| Formula | Symmetry | Method | Result |
|---|---|---|---|
| Ta₃CaBaSb₄ | Cmmm | ML-r²SCAN+rVV10 | states at the Fermi level 0.38 per eV per atom |
| LuBe₂Br₆ | P-1 | ML-r²SCAN+U+rVV10 shifted to the HSE06 gap | birefringence at long wavelengths 0.09 |
| Cr₅GaSe₈ | C2/m | ML-r²SCAN shifted to the HSE06 gap | efficiency of an ideal solar cell 0.5 μm thick by direct absorption 20 % |
| Au₅Al₆Ge | Immm | ML-r²SCAN | permittivity at 633 nm (ε1) -19 |